Estimates, from a fitted model

Table. ML-estimated band-gap energy [electron-volts].
HfS1.89Te0.11 | 1.41
Ba2NiBr2O2 | 2.69
Ga2TeSe | 1.67
SrPrAgS3 | 2.51
B3C2 | 2.38
Sr5Nd8Sn4O21 | 3.34
GeS0.6Se0.4 | 1.39
Ca2CoIO3 | 2.33